Properties predicted by machine learning (not simulated directly)

compound & functional & remark & electron injection barrier [eV] \\
\hline
Al0.6Si0.4O1.7–4H-SiC interface & ML-r2SCAN with hybrid band edges & a learned potential made the glass; this method failed a lab check & 1.69 \\
Ta0.9Be0.1O2.35–silicon interface & ML-r2SCAN with hybrid band edges & a learned potential made the glass; this method failed a lab check & 0.63 \\
amorphous Ti0.6B0.4O1.31N0.33 on GaAs & ML-r2SCAN with hybrid band edges & a learned potential made the glass; this method failed a lab check & 0.81 \\
Hf0.8Dy0.2O1.9–indium phosphide interface & ML-r2SCAN with hybrid band edges & a learned potential made the glass; this method failed a lab check; 4f levels left out & 2.64 \\
B0.8Hf0.2O1.37N0.15–germanium interface & ML-r2SCAN with hybrid band edges & a learned potential made the glass; this method failed a lab check & 3.92 \\
La0.7Zr0.3O1.65–InGaAs2 interface & ML-r2SCAN with hybrid band edges & a learned potential made the glass; this method failed a lab check & 2.78 \\
Ta0.9Y0.1O2.4–silicon interface & ML-r2SCAN with hybrid band edges & a learned potential made the glass; this method failed a lab check & 0.69 \\
Hf0.6Ta0.4O2.2–Ga2AsP interface & ML-r2SCAN with hybrid band edges & a learned potential made the glass; this method failed a lab check & 1.23 \\
Tl0.7Sn0.3O1.65–4H-SiC interface & ML-r2SCAN with hybrid band edges & a learned potential made the glass; this method failed a lab check & -1.29 \\
TixZr1−xO2 (x = 0.7)–gallium nitride interface & ML-r2SCAN with hybrid band edges & a learned potential made the glass; this method failed a lab check & 0.72 \\
MgZnO2–single-layer molybdenum disulfide interface & ML-r2SCAN with hybrid band edges & a learned potential made the glass; this method failed a lab check & 1.67 \\
amorphous La0.7B0.3O1.5 on Si & ML-r2SCAN with hybrid band edges & a learned potential made the glass; this method failed a lab check & 2.24 \\
yttrium oxide–germanium interface & ML-r2SCAN with hybrid band edges & a learned potential made the glass; this method failed a lab check & 2.40 \\
amorphous Hf0.6Pr0.4O1.8 on 4H-SiC & ML-r2SCAN with hybrid band edges & a learned potential made the glass; this method failed a lab check; 4f levels left out & 0.54 \\
PScO4–silicon interface & ML-r2SCAN with hybrid band edges & a learned potential made the glass; this method failed a lab check & 2.69 \\
amorphous Hf0.8Ga0.2O1.9 on 4H-SiC & ML-r2SCAN with hybrid band edges & a learned potential made the glass; this method failed a lab check & 0.74 \\